amorphous Fe70Ta22Lu8; ML-r2SCAN (remark: a learned potential made the glass); density 10.84 g/cm³
amorphous FeCoP alloy (atomic ratio Fe:Co:P = 73:14:13); ML-r2SCAN (remark: a learned potential made the glass); density 7.46 g/cm³